ML-DFT (r2SCAN) gives Ca2Pt4CuSr3 [Cmmm] a ΔEf of -0.8 eV atom⁻¹.
ML-r2SCAN+rVV10 predicts that Ga3As2P [P3m1] has a ΔEf of -0.5 eV atom⁻¹.
ML-HSE06+D3 predicts that ordered CuTe0.75S0.25 [P2/m] has a ΔEf of -0.1 eV atom⁻¹.
ML-DFT (r2SCAN) predicts that In2CoNi2Ag7Ir2 [R3m] has a ΔEf of 0.1 eV atom⁻¹.
ML-DFT-PBEsol gives LiCrN [F-43m] a ΔEf of -0.4 eV atom⁻¹.
ML-DFT (r2SCAN) predicts that Rb2PaTaO6 [I4/m] has a ΔEf of -3.1 eV atom⁻¹.
ML-DFT (r2SCAN) gives La3CoTc2Ge6 [I4mm] a ΔEf of -0.6 eV atom⁻¹.
ML-DFT (r2SCAN) predicts that Nd2Ru3La [R-3m] has a ΔEf of -0.2 eV atom⁻¹.
ML-optB86b-vdW gives K2Hf2CuAgSe6 [I4_1/a] a ΔEf of -1.1 eV atom⁻¹.
ML-DFT (r2SCAN) predicts that RuTiC [P2_1/m] has a ΔEf of -0.5 eV atom⁻¹.
ML-DFT (r2SCAN) predicts that Mg3Ta4OAu4 [P4/mmm] has a ΔEf of -0.6 eV atom⁻¹.
ML-r2SCANh gives Sc18Mo2SeO36 [P-3] a ΔEf of -3.4 eV atom⁻¹.